Estimates for ideal, clean interfaces

surrogate r²SCAN+rVV10 run on TiN (100)/ZrNi3 (10-10) junction finished: ideal work of separation = 2.62 J/m^2
surrogate r²SCAN+rVV10 run on FeNi (001)/β-W (110) junction finished: ideal work of separation = 5.39 J/m^2
surrogate r²SCAN+rVV10 run on P63/mmc InSe(0001) on P63/mmc K3Bi(10-10) finished: ideal work of separation = 0.28 J/m^2
surrogate r²SCAN+rVV10 run on Fdd2 Y3Ge5(001) on Cmcm BaZnOS(010) (remark: this method failed a lab check: work of separation) finished: ideal work of separation = 0.61 J/m^2
surrogate r²SCAN+rVV10 run on PbSe (111)/BaMg2P2 (0001) junction finished: ideal work of separation = 0.84 J/m^2
surrogate r²SCAN+rVV10 run on NbSi2 (0001)/ThCl4 (101) junction (remark: this method failed a lab check: work of separation) finished: ideal work of separation = 0.67 J/m^2
surrogate r²SCAN+rVV10 run on Al (100)/TaP (101) junction finished: ideal work of separation = 2.59 J/m^2
surrogate r²SCAN+rVV10 run on Fm-3m Pt(110) on Fd-3m LaRh2(111) finished: ideal work of separation = 3.89 J/m^2